Output of a DFT surrogate

Calculations on H in an interstitial position in CaPAs$_{3}$ (space group P2$_{1}$/c) (in the growth that favours it most) with ML-r2SCAN+rVV10 with HSE06 band edges (remark: further charges may be stable) yield a formation energy with Fermi level at valence band top (charge 0) of 1.81 eV.
With ML-r2SCAN meta-GGA, we obtain for nickel diantimonide (NiSb$_{2}$) (space group Fddd) an absorption of a small sphere in water (700 to 1350 nm) of 3.69 μm²/μm³.
With ML-r2SCAN meta-GGA, we obtain for ordered PdSi$_{0.5}$Ge$_{0.5}$ (space group Cmcm) an interband ε2 (1 eV) of 24.1.
Calculations on the rhombohedral Y$_{2}$C(0001)/orthorhombic MgTe$_{2}$O$_{5}$(010) interface with ML-r2SCAN+rVV10 yield a shortest distance across of 2.16 Å.